Estimates, from a fitted model

Columns: ML-estimated band gap [electron volts]; ML-estimated thermal conductivity [W/(m K)]; ML-estimated atomic volume [Å³]; ML-estimated melting point T_m [K]
Zn(BrO₃)₂ (P2₁, monoclinic), 4.88 1.61 14.9 540
Bi₁.₈Sb₀.₂Te₁.₈₅Se₁.₁₅, 0.25 0.81 32 890
ZnAg2GeSe4, 1.61 0.59 24 1100
RbAlTe₂, 2.61 1.12 36 1100
Eu(AsS₂)₂, 1.66 1.26 24 910
NaP₁₅, 1.60 4.21 22 760
RbLaPdO3, 1.61 2.67 16.7 1700
NdInS3, 1.64 1.14 22 1400
Rb₂VC₂, 1.45 3.02 25 1200
SiP₅, 0.88 8.2 19.2 930
Bi3WO6Cl3, 2.99 0.99 17.1 1000
Ba₂YCo₂NbO₈, 2.07 1.74 13.3 1900
CuZrNb2O8 (P2/c), 2.05 2.32 11.4 1800
LaF₀.₉Br₂.₁, 5.95 1.68 27 1100
La₂.₇₅Tl₀.₂₅AsS₅Br₂, 2.71 0.81 26 1300
Zr0.13Ti0.87S3, 1.09 3.03 18.6 1300
RbSmSnSe₄, 1.89 0.79 32 1200
TlSb₂S₄Cl (C2/m, monoclinic), 1.82 0.75 26 760
K₃Bi₂Br₉ (P3̄m1, trigonal), 2.62 0.331 36 780
Sr₅P₅Br₃, 1.57 1.14 28 1400
ErCr₄LiS₈, 1.19 2.40 18.3 1600
Al4In3SbP6, 1.91 7.6 24 1400
W₀.₉₅Pd₀.₀₅Se₂ (P6₃/mmc, hexagonal), 1.52 22.3 20 1600
K0.94Ca0.06AsSe2, 1.84 0.81 30 750